Output of a DFT surrogate (not simulated directly)

ML-r2SCAN+rVV10 run on molybdenum(110)–1L-WSe2 interface finished: unrelaxed work of separation = 1.32 J/m²
ML-r2SCAN+rVV10 run on molybdenum disilicide (110)–1L-HfSe2 interface finished: unrelaxed work of separation = 0.74 J/m²